Values estimated by a neural network (not first-principles results)

Formula & Space group & Functional & Calculated density [g/cc] \\
\hline
ZnCo3Cu4P8O28 & No. 2 & ML-r2SCAN+U & 4.0 \\